A fitted model's guesses

Calculations on Cu2ZnSnS4 (100) with a MgAl2C2 (0001) overlayer, fit 2 with ML-r²SCAN+rVV10 with HSE06 band edges yield a valence band lineup (MgAl2C2 measured from Cu2ZnSnS4) of 0.44 eV.

With ML-r²SCAN+rVV10 with HSE06 band edges, we obtain for AlInP2 (112) [zincblende (110)] with a NaTmS2 (0001) overlayer, fit 3 (remark: 4f levels left out) a valence band lineup (NaTmS2 measured from AlInP2) of 1.16 eV.